ML estimates for real and hypothetical materials (not calculations):

Formula & Space group & Method & Remark & Result \\
\hline
Ir$_{3}$Si$_{4}$ (100)/Y$_{2}$Ge$_{2}$O$_{7}$ (001) stack & - & ML-r2SCAN+rVV10 & this method failed a lab check & work of separation per unit area 1.88 J/m^2 \\
CsCrSnF$_{6}$ & #149 & ML-r2SCAN+U+rVV10 & - & m$_{e}$* 9.2 mₑ \\
ordered Rb$_{0.5}$Li$_{0.5}$PuS$_{2}$ & #63 & ML-DFT (r2SCAN) & - & isotopically pure average lattice thermal conductivity at 300 K (r2SCAN, BTE) 2.37 W m⁻¹ K⁻¹ \\
Zr$_{2}$AlSn & #123 & ML-DFT (r2SCAN) & - & formation energy per atom -0.49 eV per atom \\
LiAuSi & #194 & ML-DFT-PBEsol & - & predicted bandgap energy 0.00 eV \\
CuAl$_{2}$/GaAs (110) Schottky contact & - & ML-DFT (r2SCAN) & - & specific interface energy γ$_{i}$ 0.88 J/m^2 \\
SbBSeS$_{3}$ & #61 & ML-r2SCAN+rVV10 & - & m$_{e}$* 0.79 mₑ \\
Cu$_{2}$HgGeS$_{4}$ (001)/TaON (111) stack & - & ML-r2SCAN+rVV10 & this method failed a lab check & work of separation per unit area 0.61 J/m^2 \\
MgGeBr6 & R-3 & ML-r2SCAN+U and HSE06 & - & optical permittivity ε$_{opt}$ 4.00 \\
ScGaCr2S6 & P21/m & ML-DFT (r2SCAN) & - & effective mass of holes 1.93 mₑ \\
YB$_{2}$ (10$\bar{1}$0)/NbP (001) stack & - & ML-r2SCAN+rVV10 & this method failed a lab check & work of separation per unit area 5.05 J/m^2 \\
InP$_{0.8125}$Sb$_{0.1875}$/In$_{0.25}$Al$_{0.75}$As heterostructure on a (001) AlAs$_{0.375}$Sb$_{0.625}$ substrate & - & ML-HSE06+SOC & this method failed a lab check & ΔE$_{v}$ (InP$_{0.8125}$Sb$_{0.1875}$ relative to In$_{0.25}$Al$_{0.75}$As) 0.21 eV \\
Zn0.25Cd0.75Se/Cd0.8125Mg0.1875Se on InP(001) & - & ML-HSE06+SOC & this method failed a lab check & ΔE$_{v}$ (Zn$_{0.25}$Cd$_{0.75}$Se relative to Cd$_{0.8125}$Mg$_{0.1875}$Se) 0.10 eV \\
a-ZrO$_{2}$ covered by NiMn & - & ML-DFT (r2SCAN) & a learned potential made the glass; this method failed a lab check & effective gate work function φ$_{m}$,eff 4.26 eV \\
K$_{2}$Zr$_{8}$Cu$_{2}$O$_{19}$ & #2 & ML-r2SCAN+rVV10 & - & modulus of rigidity (G) 48.9 GPa \\
Zn$_{0.0625}$Mg$_{0.9375}$S$_{0.4375}$Te$_{0.5625}$/Al$_{0.125}$Ga$_{0.875}$As$_{0.1875}$Sb$_{0.8125}$ heterostructure on a (001) ZnTe substrate & - & ML-HSE06+SOC & this method failed a lab check & ΔE$_{v}$ (Zn$_{0.0625}$Mg$_{0.9375}$S$_{0.4375}$Te$_{0.5625}$ relative to Al$_{0.125}$Ga$_{0.875}$As$_{0.1875}$Sb$_{0.8125}$) -1.53 eV \\
Ra$_{2}$SO$_{5}$ & #107 & ML-DFT (r2SCAN) & - & ε$_{s}$ 10.2 \\
CsNaMgGeSe4 & I-4 & ML-DD-r2SCANH with spin-orbit coupling & - & predicted bandgap energy 3.81 eV \\
NaYNiMoO$_{6}$ & #4 & ML-r2SCAN+U & without LO-TO splitting & highest Γ-point phonon frequency 822 cm^-1 \\
Fm-3m Ag(100) on Imma SiB3(010) & - & ML-r2SCAN+rVV10 with HSE06 band edges & this method failed a lab check & electron injection barrier 0.91 eV \\
NaRhSn & #62 & ML-DFT (r2SCAN) & - & predicted bandgap energy 0.00 eV \\
KNbO3/PbZrO3 on SrZrO3(001) & - & an ML model of a dielectric-dependent hybrid+SOC & this method failed a lab check & ΔE$_{v}$ (KNbO$_{3}$ relative to PbZrO$_{3}$) -0.46 eV \\
melt-quenched amorphous Zn–In–O (24.2 at.% Zn, 20.6 at.% In and 55.2 at.% O) & - & ML-r2SCAN+rVV10 & a learned potential made the glass & mass density (ρ) 6.29 g cm⁻³ \\
P in the Ni matrix (T = 800 K) & - & ML-DFT (r2SCAN) & - & intergranular segregation free energy -1.01 eV \\